Hf3MgB5(30-32) surface in #189; ML-r²SCAN; surface energy σ: 2.71 J/m²
Ba7Fe8CuGe21Pd35(311) surface in #216; ML-r²SCAN; surface energy σ: 0.99 J/m²
NiPdSn4(110) surface in #123; ML-r²SCAN; surface energy σ: 0.64 J/m²
TeSn2Al(110) surface in #123; ML-r²SCAN; surface energy σ: 0.25 J/m²
Sr3Si3BiB11N(130) surface in #63; ML-r²SCAN; surface energy σ: 1.34 J/m²
C15H10N2OS in P-1, (-111) surface; ML-r²SCAN+rVV10; surface energy σ: 0.13 J/m²
C11H18O4(032) surface in #2; ML-r²SCAN; surface energy σ: 0.06 J/m²
CsAu2Mg(11-20) surface in #166; ML-r²SCAN; surface energy σ: 0.38 J/m²
Ca4RhAu2(10-17) surface in #166; ML-r²SCAN; surface energy σ: 0.65 J/m²
Ti4In2C(001) surface in #58; ML-r²SCAN; surface energy σ: 1.63 J/m²
K4Hf3Ti9C16 in P4mm, (001) surface; ML-r²SCAN; surface energy σ: 0.14 J/m²
thallium gallium diselenide(01-1) surface in #1; ML-r²SCAN+rVV10; surface energy σ: 0.37 J/m²